Surrogate-model predictions

surrogate r²SCAN+rVV10 run on CaCO3 (0001) grown on MoSe2 (0001) finished: work of separation per unit area = 0.3 J/m²
surrogate r²SCAN+rVV10 run on DyH2 (111) grown on TiGe2 (010) finished: work of separation per unit area = 1.7 J/m²
surrogate r²SCAN+rVV10 run on P4/nmm InBi(001) on Pm-3m K3OI(100) (remark: this method failed a lab check: work of separation) finished: work of separation per unit area = 0.7 J/m²
surrogate r²SCAN+rVV10 run on I4/mcm Hf2Si(001) on P43212 Y2Ge2O7(001) (remark: this method failed a lab check: work of separation) finished: work of separation per unit area = 2.5 J/m²
surrogate r²SCAN+rVV10 run on P63/mmc V2GaC(0001) on P-3m1 Ni2In3(10-10) finished: work of separation per unit area = 3.9 J/m²
surrogate r²SCAN+rVV10 run on LaPd3 (110) grown on TiPtGe (110) (remark: this method failed a lab check: work of separation) finished: work of separation per unit area = 3.4 J/m²
surrogate r²SCAN+rVV10 run on YCuO2 (10-10) grown on MgAl2Se4 (0001) finished: work of separation per unit area = 0.3 J/m²
surrogate r²SCAN+rVV10 run on TiNiSn (100) grown on KZnF3 (110) finished: work of separation per unit area = 1 J/m²
surrogate r²SCAN+rVV10 run on RuB2 (100) grown on Pt (110) finished: work of separation per unit area = 4.7 J/m²
surrogate r²SCAN+rVV10 run on KH (100) grown on Al5C3N (0001) finished: work of separation per unit area = 0.5 J/m²
surrogate r²SCAN+rVV10 run on ZrGe2 (010) grown on YNi2 (100) finished: work of separation per unit area = 3.1 J/m²
surrogate r²SCAN+rVV10 run on NiSi (001) grown on TaNi3 (100) finished: work of separation per unit area = 4.1 J/m²
surrogate r²SCAN+rVV10 run on Zr (10-11) grown on MoSi2 (101) finished: work of separation per unit area = 4.3 J/m²
surrogate r²SCAN+rVV10 run on Ni(001) on NiGe(210) (MnP structure) (remark: this method has passed no lab check, and failed one on pairs that react) finished: interface separation energy = 3.3 J/m²
surrogate r²SCAN+rVV10 run on Pnma LaScO3(001) on F-43m ZnSe(110) finished: work of separation per unit area = 1.1 J/m²
surrogate r²SCAN+rVV10 run on SrCN2 (11-20) grown on Si (100) finished: work of separation per unit area = 1.1 J/m²